LaAlO₃/KNbO₃ heterojunction grown on BiAl₀.₇₅Ga₀.₂₅O₃(001) / an ML model of a dielectric-dependent hybrid with spin–orbit coupling (remark: this method failed a lab check) / conduction band discontinuity ΔEc (positive if higher in KNbO₃): -2.68 eV
β-Al₀.₂₅In₀.₅Ga₁.₂₅O₃/β-AlIn₀.₅Ga₀.₅O₃ heterojunction grown on β-Ga₂O₃(010) / an ML model of a dielectric-dependent hybrid with spin–orbit coupling (remark: this method failed a lab check) / conduction band discontinuity ΔEc (positive if higher in β-AlIn₀.₅Ga₀.₅O₃): 0.35 eV